Predictions of a model fitted to DFT (not calculations).

crystal & method & remark & static k value \\
\hline
melt-quenched amorphous B0.42Mg0.36Al0.22O1.32 & ML-r²SCAN & a learned potential made the glass & 6.86 \\
amorphous Sb66Zn19Ge15 oxide & ML-r²SCAN & a learned potential made the glass & 13.7 \\
amorphous Al41La38Zr21 oxynitride with 33% N & ML-r²SCAN & a learned potential made the glass & 20.1 \\
amorphous Al52Hf30Zr18 oxide & ML-r²SCAN & a learned potential made the glass & 14.6 \\
melt-quenched amorphous Se0.43Sb0.33S0.24 & ML-r²SCAN & a learned potential made the glass & 23.1 \\
melt-quenched amorphous silicon boron magnesium oxynitride (B/(Si+B+Mg) = 0.31, Mg/(Si+B+Mg) = 0.14, N/(N+O) = 0.15) & ML-r²SCAN & a learned potential made the glass & 4.98 \\
melt-quenched amorphous Te0.47Se0.43Ga0.05As0.05 & ML-r²SCAN & a learned potential made the glass & 24.1 \\
melt-quenched amorphous Ba0.55La0.22Al0.23O1.23 & ML-r²SCAN & a learned potential made the glass & 17.3 \\
amorphous Si59Mg20B13Sb8 oxide & ML-r²SCAN & a learned potential made the glass & 5.50 \\
melt-quenched amorphous Al0.62B0.28Hf0.1O1.55 & ML-r²SCAN & a learned potential made the glass & 8.1 \\
melt-quenched amorphous Nb0.53Zr0.47O2.27 & ML-r²SCAN & a learned potential made the glass & 23.4 \\
amorphous Sb8Se64S28 & ML-r²SCAN & a learned potential made the glass & 8.7 \\
amorphous Hf93Pt7 oxynitride with 42% N & ML-r²SCAN & a learned potential made the glass & 24.3 \\
melt-quenched amorphous Sb0.37Se0.34As0.2S0.09 & ML-r²SCAN & a learned potential made the glass & 25.4 \\
amorphous Zn53C30Si17 oxynitride with 5% N & ML-r²SCAN & a learned potential made the glass & 8.8 \\
melt-quenched amorphous Ga0.61Ge0.3Sn0.09O1.7 & ML-r²SCAN & a learned potential made the glass & 10.6 \\
melt-quenched amorphous Se0.59Sb0.3In0.11 & ML-r²SCAN & a learned potential made the glass & 29.1 \\
melt-quenched amorphous O0.6Te0.24As0.16 & ML-r²SCAN & a learned potential made the glass & 18.4 \\
amorphous Si16S84 & ML-r²SCAN & a learned potential made the glass & 4.54 \\
melt-quenched amorphous Zn0.57Ge0.28Bi0.15O1.35 & ML-r²SCAN & a learned potential made the glass & 13.5 \\
amorphous Ga52Ge29Si19 oxide & ML-r²SCAN & a learned potential made the glass & 8.2 \\
melt-quenched amorphous Si0.87Ga0.13O1.94 & ML-r²SCAN & a learned potential made the glass & 4.24 \\
amorphous Ni60Co40 oxynitride with 50% N & ML-r²SCAN & a learned potential made the glass & 15.4 \\
melt-quenched amorphous Ga0.74Zn0.16W0.1O1.57 & ML-r²SCAN & a learned potential made the glass & 11.6 \\